Estimates, from a fitted model

ML-estimated index of refraction
Ag2O7S2: 1.70
Ga3Te1.01Se1.99: 2.97
Ba2K2O12S3: 1.59
Bi2Cl3O7ScSe2: 2.04
Al2Ba3FeH12O13: 1.68